Surrogate-model predictions for real and hypothetical materials.

We ran ML-r²SCAN on tetragonal CuAgSr₂S₂F₂ in P-4m2, No. 115 and found that its electron mass (in the ab plane) is 0.33 m_e.
We ran ML-r²SCAN on hexagonal Mo₂YLaSi₂C in P-62m, No. 189 and found that its vibrational free energy (600 K) is -103 meV/atom.
We ran ML-r2SCAN+rVV10 on orthorhombic BiSeH in Pnma, No. 62 (at a temperature of 300 K) and found that its four phonon percent of heat carrying phonons scattering is 14.6.
We ran ML-r²SCAN on Ba2GaZn2 in C2/m and found that its reflectance (650 nm) is 52.2 %.
When orthorhombic TiGd₃Ag₃Se₈ in Cmc2₁, No. 36 is calculated with ML-r2SCAN+SOC, the valence spin splitting coefficient α is 0.1262 eV Å.
We ran ML-r2SCAN+U on tetragonal SnPtGeO₆ in P4₂nm, No. 102 (at a temperature of 300 K) and found that its median lifetime (heat carriers) is 20.7 ps.
When Mg2AuZn3 in Fmmm is calculated with ML-r²SCAN, the sunlight absorbed by an opaque piece is 22.3 %.
We ran ML-r²SCAN on orthorhombic Pt₅CoCr₂ in Pbam, No. 55 and found that its spin polarisation of current is 33 %.
When monoclinic V₄NdRbO₁₂ in C2/c, No. 15 is calculated with ML-HSE06 (remark: 4f levels left out), the estimated least direct gap is 4.49 eV.
When a film of In(101) on B-ended ReB₂(0001) (rhenium diboride type) is calculated with ML-r2SCAN+rVV10, the spacing is 2.43 Å.
We ran ML-PBEsol on hexagonal Ti₃₆HfGe₁₇N₁₈ in P-6m2, No. 187 and found that its Young's modulus is 259 GPa.
We ran ML-r²SCAN on trigonal Sc₁₉In₆Ge₄Rh₉ in P-31m, No. 162 and found that its elastic constant (C33) is 164 GPa.
We ran ML-r²SCAN on trigonal NbAlGeN in P-3m1, No. 164 and found that its elastic constant (C13) is 97 GPa.
When orthorhombic MgFeO₄B in Pnma, No. 62 is calculated with ML-r2SCAN+U and HSE06, the highest polar longitudinal frequency is 1427 cm-1.
We ran ML-r²SCAN on tetragonal PdRu₇ in P4/mmm, No. 123 and found that its spin polarisation of current is -4 %.
When Sr2InAu4Sb3 in P-4m2 is calculated with ML-r²SCAN, the unscreened plasma energy of free electrons is 3.95 eV.